Machine-learning estimates, not calculations

{"formula": "Si", "case": "vanadium at an interstitial site adjacent to a substitutional Ga impurity", "xc": "surrogate HSE06", "binding energy (positive if they attract) (Ga_Si(-1) + vanadium_i(+1) → Ga_Si–vanadium_i(0)) [eV]": 0.66}
{"formula": "4H-SiC", "case": "extra Co atom between lattice sites adjacent to Sc substituting for Si", "xc": "ML-HSE06", "binding energy in the neutral charge state [eV]": 3.06}
{"formula": "o-HfO2", "sg": "Pca21", "case": "S on O's site next to Sr on Hf's site", "xc": "ML-estimated HSE06", "pair binding energy (S_O(+2) + Sr_Hf(-2) → S_O–Sr_Hf(0)) [eV]": 1.4}
{"formula": "theta-Al2O3", "case": "Ag_Al-Cu_i complex", "xc": "estimated HSE06", "binding energy (positive if they attract) (Ag_Al(-1) + Cu_i(+1) → Ag_Al–Cu_i(0)) [eV]": 2.58}